Estimates, from a fitted model

# ML-estimated band gap E_g [eV]; ML-estimated enthalpy of formation [eV/atom]; ML-estimated melting point T_m [K]; ML-estimated Young's modulus [GPa]; ML-estimated room-temperature thermal conductivity [W/(m K)]
Cd0.8Hg0.2C2N2: 5.4 0.32 465 17.4 2.0
Sr₀.₉₅Ba₀.₀₅H₂: 3.8 -0.62 1211 60 3.4
Cd0.5Mn0.5TeI: 1.7 -0.49 853 26.7 0.71
NaIn₀.₉Ga₀.₁O₂: 3.9 -1.9 1828 147 4.9
Mg0.2Ba1.8GdInSe5: 2.3 -1.8 1454 56 0.72
BaLa₂Se₄: 2.2 -2.3 1872 70 1.1
YCuSO: 3.0 -2.3 1760 119 2.5
In₀.₀₀₆₈Fe₀.₁₆₃₂BaSe₂ (#164): 1.0 -1.6 1253 39.2 0.78